Calculated results with some random noise added

According to approximate hybrid DFT (HSE06), the complex formed by nitrogen substituting for oxygen and lutetium substituting for hafnium (N$_\text{O}$–Lu$_\text{Hf}$) in monoclinic HfO$_2$ (P2$_1$/c, #14) (remark: the host may rearrange around Lu_Hf–N_O(+5); Lu_Hf–N_O(+5) may not be converged; the host may rearrange around N_O(+6); N_O(+6) may not be converged) has a binding energy of the complex (positive = bound) for Fermi level at the host's own trapped hole's level of 1.18 eV.